Machine-learning estimates, not calculations

Ge on Zr's site next to Si on Zr's site in monoclinic ZrO2 (P21/c) was studied in surrogate HSE06, where its pair binding energy (positive = bound) for (Ge_Zr–Si_Zr)^+1 from Ge_Zr^0 + Si_Zr^+1 equals 0.66 eV.
A pair made of an interstitial vanadium atom and a substitutional P atom in silicon was studied in surrogate HSE06, where its pair binding energy (positive = bound) for (P_Si–vanadium_i)^+2 from P_Si^+1 + vanadium_i^+1 equals -0.3 eV.
Within ML-predicted HSE06, a pair made of the O vacancy and Be replacing Sn (V_O–Be_Sn) in rutile stannic oxide is found to have a pair binding energy (positive = bound) for (Be_Sn–V_O)^0 from Be_Sn^-2 + V_O^+2 of 2.87 eV.
Within ML-HSE06, a pair made of an interstitial vanadium atom and antisite O on the Hf sublattice in monoclinic hafnium dioxide (P21/c) is found to have a pair binding energy (positive = bound) for (O_Hf–vanadium_i)^-1 from O_Hf^-2 + vanadium_i^+1 of 3.65 eV.
Within ML-estimated HSE06, a pair made of Sn replacing Ga and Hf replacing Ga (Sn_Ga–Hf_Ga) in gallium(III) nitride is found to have a pair binding energy (positive = bound) for (Hf_Ga–Sn_Ga)^+2 from Hf_Ga^+1 + Sn_Ga^+1 of -0.45 eV.
A pair made of N replacing O and La replacing Ge (N_O–La_Ge) in rutile germanium oxide (P42/mnm) was studied in ML-estimated HSE06, where its pair binding energy (positive = bound) for (La_Ge–N_O)^-2 from La_Ge^-1 + N_O^-1 equals -0.87 eV.
A pair made of Y replacing Si and Sn replacing Si (Y_Si–Sn_Si) in α-quartz silicon dioxide (P3221) was studied in estimated HSE06, where its pair binding energy (positive = bound) for (Sn_Si–Y_Si)^+1 from Sn_Si^0 + Y_Si^+1 equals 0.48 eV.
A pair made of Na replacing In and Mn replacing In (Na_In–Mn_In) in indium(III) phosphide was studied in ML-estimated HSE06, where its pair binding energy (positive = bound) for (Mn_In–Na_In)^-1 from Mn_In^0 + Na_In^-1 equals 0.58 eV.
A pair made of the S vacancy and Ga replacing Mo (V_S–Ga_Mo) in molybdenite (molybdenum(IV) sulfide) (P63/mmc) was studied in ML-estimated HSE06, where its pair binding energy (positive = bound) for (Ga_Mo–V_S)^-3 from Ga_Mo^-2 + V_S^-1 equals 0.25 eV.
Within ML-HSE06, a pair made of Mg replacing Zn and Ge replacing Zn (Mg_Zn–Ge_Zn) in zinc(II) oxide is found to have a pair binding energy (positive = bound) for (Ge_Zn–Mg_Zn)^0 from Ge_Zn^0 + Mg_Zn^0 of -0.01 eV.
As on O's site next to interstitial K in alpha-Al2O3 (R-3c) was studied in surrogate HSE06, where its pair binding energy (positive = bound) for neutral pair from neutral constituents equals 5.2 eV.
Within estimated HSE06, a pair made of N replacing O and Ge replacing Ga (N_O–Ge_Ga) in IGZO (P2/m) (an ordered alloy) is found to have a pair binding energy (positive = bound) for (Ge_Ga–N_O)^0 from Ge_Ga^+1 + N_O^-1 of 0.74 eV.
Within surrogate HSE06, O on N's site next to interstitial Mn in wurtzite AlN (P63mc) is found to have a pair binding energy (positive = bound) for (O_N–Mn_i)^0 from O_N^0 + Mn_i^0 of 1.22 eV.
Within surrogate HSE06, Mo on Cu's site next to N on O's site in Cu2O (Pn-3m) is found to have a pair binding energy (positive = bound) for neutral pair from neutral constituents of 1.9 eV.
Within ML-HSE06, a pair made of Zr replacing W and N replacing Se (Zr_W–N_Se) in 2H-tungsten diselenide (P63/mmc) is found to have a pair binding energy (positive = bound) for neutral pair from neutral constituents of 0.47 eV.
Within ML-HSE06, As on B's site next to Zn on B's site in cubic BAs is found to have a pair binding energy (positive = bound) for (As_B–Zn_B)^0 from As_B^+1 + Zn_B^-1 of 0.47 eV.
Within estimated HSE06, a pair made of an interstitial Cu atom and antisite O on the Ti sublattice (Cu_i–O_Ti) in tetragonal strontium titanium oxide (I4/mcm) is found to have a pair binding energy (positive = bound) for neutral pair from neutral constituents of 1.38 eV.
Within surrogate HSE06, a pair made of an interstitial Mn atom and Na replacing Ti (Mn_i–Na_Ti) in rutile titania (P42/mnm) is found to have a pair binding energy (positive = bound) for (Na_Ti–Mn_i)^+1 from Na_Ti^-3 + Mn_i^+4 of 1.17 eV.
Within ML-HSE06, a pair made of a Ga self-interstitial and the O vacancy (Ga_i–V_O) in β-gallia (C2/m) is found to have a pair binding energy (positive = bound) for (V_O–Ga_i)^+1 from V_O^0 + Ga_i^+1 of 1.12 eV.
A pair made of the N vacancy and Se replacing N (V_N–Se_N) in c-boron nitride was studied in ML-HSE06, where its pair binding energy (positive = bound) for (Se_N–V_N)^+1 from Se_N^+1 + V_N^0 equals 1.18 eV.
A pair made of F replacing N and Cu replacing Si (F_N–Cu_Si) in sinoite (disilicon dinitride oxide) was studied in ML-HSE06, where its pair binding energy (positive = bound) for (Cu_Si–F_N)^-2 from Cu_Si^-2 + F_N^0 equals 2.85 eV.
Br on S's site next to interstitial Na in zinc-blende ZnS (F-43m) was studied in ML-estimated HSE06, where its pair binding energy (positive = bound) for neutral pair from neutral constituents equals 1.15 eV.
Within estimated HSE06, B on Ge's site next to Cr on Ge's site in zinc-blende SiGe (F-43m) (an ordered alloy) is found to have a pair binding energy (positive = bound) for neutral pair from neutral constituents of 0.09 eV.
A pair made of an interstitial Na atom and B replacing Si (Na_i–B_Si) in β-silicon carbide was studied in ML-estimated HSE06, where its pair binding energy (positive = bound) for neutral pair from neutral constituents equals 2.79 eV.
Within estimated HSE06, a pair made of an interstitial K atom and Te replacing As (K_i–Te_As) in CuAu-type In0.5Ga0.5As (an ordered alloy) is found to have a pair binding energy (positive = bound) for neutral pair from neutral constituents of -0.31 eV.
A pair made of an interstitial Co atom and a substitutional Ga atom (Co_i–Ga_C) in cubic diamond (carbon) was studied in surrogate HSE06, where its pair binding energy (positive = bound) for (Ga_C–Co_i)^+1 from Ga_C^0 + Co_i^+1 equals 0.95 eV.
Interstitial C next to interstitial Fe in 2H-WS2 (P63/mmc) was studied in ML-HSE06, where its pair binding energy (positive = bound) for Fermi energy at the valence band edge equals -0.11 eV.
A pair made of Si replacing Zr and C replacing O (Si_Zr–C_O) in ordered Hf0.5Zr0.5O2 (Pc) (an ordered alloy) was studied in ML-predicted HSE06, where its pair binding energy (positive = bound) for neutral pair from neutral constituents equals 1.84 eV.
A pair made of an interstitial Fe atom and N replacing As (Fe_i–N_As) in gallium(III) arsenide was studied in ML-HSE06, where its pair binding energy (positive = bound) for Fermi energy at mid-gap equals 0.12 eV.
Within ML-predicted HSE06, a pair made of Cl replacing O and C replacing O (Cl_O–C_O) in A-lanthanum(III) oxide is found to have a pair binding energy (positive = bound) for (C_O–Cl_O)^-1 from C_O^-2 + Cl_O^+1 of 0.54 eV.
Within ML-predicted HSE06, Si on In's site next to interstitial K in bixbyite In2O3 (Ia-3) is found to have a pair binding energy (positive = bound) for (Si_In–K_i)^+2 from Si_In^+1 + K_i^+1 of 0.1 eV.
Within surrogate HSE06, a pair made of the O vacancy and Mo replacing La (V_O–Mo_La) in rhombohedral lanthanum aluminum oxide (R-3c) is found to have a pair binding energy (positive = bound) for Fermi energy at the valence band edge of -0.3 eV.